Estimated by a model fitted to DFT

Formula; Method; Remark; Result
CrSi2-type TaGe2(0001)/δ-TaNi3(100); ML-estimated r2SCAN+rVV10; -; work of interfacial separation 4.19 J m-2
orthorhombic PtSi(100)/orthorhombic Ir3Si4(100); ML-estimated r2SCAN+rVV10; -; work of interfacial separation 4.27 J m-2
cubic Laves phase YRh2(110)/cubic TiIr3(110); ML-estimated r2SCAN+rVV10; -; work of interfacial separation 5.16 J m-2
Pm-3m Ba3SnO(111) on P-3m1 TiTe2(0001); ML-estimated r2SCAN+rVV10; -; work of interfacial separation 1.34 J m-2
ε-Cu15Si4(110)/cubic MgAg(110); ML-estimated r2SCAN+rVV10; -; work of interfacial separation 2.61 J m-2
F-43m AlSb(111)A on F-43m BN(111)B; ML-estimated r2SCAN+rVV10; -; work of interfacial separation 1.71 J m-2
MgCu2-type NdPt2(110)/tetragonal Zr3Te(110); ML-estimated r2SCAN+rVV10; -; work of interfacial separation 4.16 J m-2
orthorhombic AlGaN2(110) [wurtzite (10-10)]/grossite CaAl4O7(11-1); ML-estimated r2SCAN+rVV10; -; work of interfacial separation 2.85 J m-2
P4/nmm ZrSiSe(001) on I-42d CuInSe2(101); ML-estimated r2SCAN+rVV10; this method failed a lab check: work of separation; work of interfacial separation 0.23 J m-2
hexagonal Ti2AlC(0001)/6H SiC(10-10); ML-estimated r2SCAN+rVV10; this method failed a lab check: work of separation; work of interfacial separation 4.8 J m-2
body-centered cubic Li(110)/tetragonal Ti5Si4(001); ML-estimated r2SCAN+rVV10; -; work of interfacial separation 2.03 J m-2
Pm-3m LaSn3(100) on P-4m2 HgCdTe2(001) [zincblende (100)]; ML-estimated r2SCAN+rVV10; this method failed a lab check: work of separation; work of interfacial separation 1.28 J m-2
Pb(001) on WO3(−101) (monoclinic tungsten trioxide structure); ML-estimated r2SCAN+rVV10; this method failed a lab check: a work of adhesion's change between two substrates; work of separation (WoS) 0.61 J m-2
cubic LaZn(110)/tetragonal MnIr(101); ML-estimated r2SCAN+rVV10; -; work of interfacial separation 3.01 J m-2
tetragonal TiGa3(001)/orthorhombic Y3GaO6(110); ML-estimated r2SCAN+rVV10; this method failed a lab check: work of separation; work of interfacial separation 1.11 J m-2
C15 PrPt2(110)/orthorhombic Ru2Si(010); ML-estimated r2SCAN+rVV10; -; work of interfacial separation 3.71 J m-2
face-centered cubic Rh(111)/anosovite-type Ta3N5(001); ML-estimated r2SCAN+rVV10; this method failed a lab check: work of separation; work of interfacial separation 2.48 J m-2
cubic NaBr(100)/cubic NaF(100); ML-estimated r2SCAN+rVV10; -; work of interfacial separation 0.23 J m-2
hexagonal Cd(0001)/tetragonal Fe2B(101); ML-estimated r2SCAN+rVV10; -; work of interfacial separation 1.86 J m-2
cubic InP(100)/tetragonal Ba3In2O6(001); ML-estimated r2SCAN+rVV10; -; work of interfacial separation 0.95 J m-2
tetragonal Rb2HgO2(001)/monoclinic Sc2Si2O7(010); ML-estimated r2SCAN+rVV10; -; work of interfacial separation 1.01 J m-2
Cmcm ScGe(010) on Pm-3m SrTiO3(110); ML-estimated r2SCAN+rVV10; this method failed a lab check: work of separation; work of interfacial separation 1.5 J m-2
Pnma Co2Si(001) on P3121 GeO2(10-10); ML-estimated r2SCAN+rVV10; this method failed a lab check: work of separation; work of interfacial separation 2.72 J m-2
cubic LaS(100)/monoclinic HfSe3(10-1); ML-estimated r2SCAN+rVV10; this method failed a lab check: work of separation; work of interfacial separation 1.78 J m-2